Estimates for ideal, clean interfaces

- Li$_3$NbO$_4$(110)/CdSnP$_2$(110): ML-estimated r²SCAN+rVV10 ideal work of separation 0.6 J m⁻²
- RuAl(110)/CuAl$_2$(211): ML-estimated r²SCAN+rVV10 ideal work of separation 4.1 J m⁻²